Surrogate-model predictions

formula; space group; case; method; remark; result
GaSb; F-43m; F on interstitial sites, q = -1, zinc-blende; surrogate r2SCAN; -; migration barrier 0.97 eV
monoclinic ZrO2; -; chlorine in an interstitial position adjacent to vanadium in an interstitial position; ML-estimated HSE06; shallow levels aren't counted; transition level above valence band (+4/+3) 1.91 eV
wurtzite GaN; P63mc; Si_N-O_i complex; ML-estimated HSE06; shallow levels aren't counted; depth of the +4/+3 level below the CBM 2.8 eV
CdTe; -; diffusing S interstitials [0], zinc-blende; ML-estimated HSE06; -; rate-limiting migration barrier 0.65 eV
4H-SiC; P63mc; C_Si-In_Si pair; ML-predicted HSE06; shallow levels aren't counted; energy of the 0/-1 transition below the conduction band bottom 2.47 eV
HfSiO4; I41/amd; nearest-neighbor pair of magnesium replacing a silicon atom and a carbon atom occupying a hafnium site; ML-estimated HSE06; shallow levels aren't counted; transition level above valence band (+1/0) 0.75 eV
TiO2; -; Br(O) diffusing via V(O) with charge +3, rutile; ML-predicted r2SCAN; -; migration energy 1.78 eV
alpha-Al2O3; -; interstitial sodium beside barium in place of one aluminum atom; ML-estimated HSE06; shallow levels aren't counted; ε(+1/0) referenced to the valence band edge 1.28 eV
rock-salt TiC; -; Mg_Ti–V_Ti complex; surrogate r2SCAN; -; migration enthalpy 4.9 eV
zinc-blende InP; -; Ni interstitial as a nearest neighbour of a single Cl interstitial; ML-estimated HSE06; -; binding energy for E_F pinned at the valence band's top -0.29 eV
alpha-quartz SiO2; P3221; As_O substitution paired with scandium in place of one silicon atom; surrogate HSE06; -; energy released by the reaction As_O(-1) + Sc_Si(-1) → As_O–Sc_Si(-2) -0.89 eV
zinc-blende ZnSe; F-43m; nearest-neighbour pair of a single Sn atom replacing Zn and a single In atom replacing Zn; ML-estimated HSE06; shallow levels aren't counted; transition level above valence band (+3/+1) 1.22 eV
cuprite Cu2O; -; Zr at a site normally held by Cu next to F occupying one O site; surrogate HSE06; -; binding energy (positive if they attract) (F_O(-1) + Zr_Cu(+1) → F_O–Zr_Cu(0)) 1.03 eV
diamond cubic Si; Fd-3m; single Cu interstitial next to one Li atom in an interstitial position; ML-estimated HSE06; -; pair binding energy (Cu_i(0) + Li_i(+1) → Cu_i–Li_i(+1)) 0.2 eV
SiGe, ordered as zinc blende (the real alloy is random); -; Mg on Si's site next to N on Ge's site; estimated HSE06; shallow levels aren't counted; charge transition level (0/-1) below the conduction band minimum 1.04 eV
monoclinic HfO2; P21/c; P on Hf's site next to Sn on Hf's site; ML-estimated HSE06; -; binding energy (positive if they attract) (between neutral defects) 0.21 eV
zinc-blende GaP; -; Zr_Ga-O_i pair; ML-estimated HSE06; -; binding energy with the Fermi level at mid-gap 0.46 eV
β-Si3N4; -; beryllium at a silicon site next to carbon replacing a silicon atom; estimated HSE06; shallow levels aren't counted; transition level for +1/0 relative to the VBM 0.35 eV
bromellite (BeO); -; In on Be's site next to interstitial H; ML-estimated HSE06; -; binding energy for all-neutral constituents 4.95 eV
germanium; -; gallium substituting for germanium paired with interstitial carbon; ML-HSE06; -; binding energy for all-neutral constituents 0.88 eV
monoclinic Ga2O3; -; single C interstitial next to an extra Li atom between lattice sites; ML-estimated HSE06; -; binding energy of the pair in charge state +1 0.44 eV
HfZrO4; Pc; nearest-neighbor pair of an extra, interstitial hafnium atom and a Zn_Hf substitution, an ordered alloy; estimated HSE06; shallow levels aren't counted; ε(-3/-4) above the valence band maximum 5.51 eV
2H-MoS2; P63/mmc; nearest-neighbour configuration of one Sb atom in place of a host Mo atom and the Be-on-Mo substitution; surrogate HSE06; -; binding energy (positive if they attract) (Be_Mo(-1) + Sb_Mo(-1) → Be_Mo–Sb_Mo(-2)) -0.01 eV
zinc-blende ZnS; -; F on S's site next to Si on S's site; estimated HSE06; -; binding energy (positive if they attract) (F_S(+1) + Si_S(+2) → F_S–Si_S(+3)) -0.27 eV
In0.5Ga0.5As, with In and Ga in alternate (001) planes (the real alloy is mostly random); -; Mo at a Ga site paired with a missing As atom; ML-estimated HSE06; shallow levels aren't counted; +1/0 ionization level above the VBM 0.5 eV
cassiterite (tin dioxide); -; vanadium at an interstitial site complexed with zinc substituting for tin; surrogate hybrid DFT (HSE06); shallow levels aren't counted; transition level above valence band (+2/+1) 0.25 eV
bulk 2H-WS2; -; complex of B on the W sublattice and substitutional Hf on the W site at nearest-neighbour separation; ML-predicted HSE06; shallow levels aren't counted; E(-1/-2) − E_VBM 0.63 eV
TaN; -; Si_N–V_N complex, WC-type; estimated r2SCAN; -; long-range migration barrier 5.24 eV
zinc-blende GaAs; -; complex of magnesium at a gallium site and a manganese interstitial; ML-predicted HSE06; -; pair binding energy (Mg_Ga(-1) + Mn_i(+1) → Mg_Ga–Mn_i(0)) 0.57 eV
InGaZnO4; P2/m; nearest-neighbor pair of Hf substituting for In and As at a Ga site, an ordered alloy; surrogate HSE06; -; energy gain upon As_Ga(+2) + Hf_In(+1) → As_Ga–Hf_In(+3) -0.41 eV
GeO2; -; Mo_i in charge state +3, α-quartz; ML-predicted r2SCAN; -; migration barrier 1.12 eV
litharge-type SnO; -; complex of hafnium on the tin site and indium substituting for tin; ML-estimated HSE06; -; E_B (neutral) 0.04 eV